Estimates, from a fitted model

Columns: ML-estimated bandgap [electronvolts]; ML-estimated characteristic Debye temperature [kelvin]
orthorhombic RuCl₂Se [Immm] | 1.03, 210
BaCu$_{2}$O$_{3}$ [Pmmn] | 1.14, 310
InLa$_{4}$S$_{8}$ | 2.18, 280
Cs$_{2}$Zn$_{6}$S$_{7}$ | 3.66, 250
Rb2SnBr4.95I1.05 | 2.20, 120
Al$_{0.29}$Ga$_{1.71}$O$_{3}$ | 5.16, 590
Fe(VO$_{3}$)$_{2}$ [P2$_{1}$] | 1.51, 430
BeTe$_{0.96}$S$_{0.04}$ | 2.80, 330
GeBi4Te0.05Se6.95 | 0.43, 170
In0.9C0.1N [P63mc] | 1.31, 380
calcium phosphide | 1.65, 360
La$_{0.06}$Bi$_{6.94}$O$_{5}$F$_{11}$ | 4.11, 240
NBi | 0.41, 240
GdHo4TaO10 | 4.60, 410
Rb$_{3}$Sb$_{2}$Cl$_{9}$ | 2.80, 170
Cs$_{7}$Cu$_{5}$S$_{6}$ | 2.52, 150